Machine-learning estimates, not calculations

ML-estimated HSE06 predicts that Be at a site normally held by La in the first coordination shell of La substituting for O in hexagonal La2O3 (remark: shallow levels aren't counted) has a (+6/+4) level measured from the valence band maximum of 0.65 eV.
estimated HSE06 predicts that a Sb atom occupying an Al site paired with Te in place of one O atom in θ-Al2O3 has a binding energy with the Fermi level at the conduction band's bottom of 1.11 eV.
ML-estimated HSE06 predicts that scandium in place of one oxygen atom paired with a V_Sc vacancy in bixbyite Sc2O3 has a binding energy (attraction positive) for Sc_O(0) + v_Sc(-3) → Sc_O–v_Sc(-3) of 1.94 eV.
ML-predicted HSE06 predicts that the Mg_Ga-Mg_Ga complex in zinc-blende GaAs (space group F-43m) has a binding energy when E_F lies at the valence band's top of -0.05 eV.